Values estimated by a neural network for materials that may not exist (not first-principles results)

## CaAl2 [P63/mmc, No. 194], (20-23) slab
ML-r2SCAN+rVV10 results
surface formation energy: 1.14 J/m^2

## Zr2InC [P63/mmc, No. 194], In–Zr antisite pair, charge: 0
ML-r²SCAN results
antisite pair formation energy (nearby sites): 4.83 eV

## barium hexafluoronickelate(IV) (11-20) on a sodium aluminate (10-14) (R-3m) substrate
ML-r2SCAN+rVV10 with HSE06 band edges results
ΔE_v (film relative to the substrate): -2.47 eV

## amorphous Se51Mg38Al11 oxynitride with 35% N
an ML model of a learned potential results
density ρ: 3.69 g cm⁻³